Predictions of a model fitted to DFT.

compound  theory  remark  band offset CBM(SrGeO₃) − CBM(BiYO₃) [eV]
BiYO3/SrGeO3 on BaHfSe3(001)  an ML model of a dielectric-dependent hybrid + SOC  this method failed a lab check  -2.4